ML estimates.

At the ML-hybrid DFT (HSE06) level, Sr6AmAs2Pb4O18 in C2/m shows an estimated bandgap energy of 2.04 eV. According to ML-hybrid DFT (HSE06), Na2TmAlCd4O8 in Pmc21 (remark: 4f levels left out) has an estimated bandgap energy of 2.40 eV.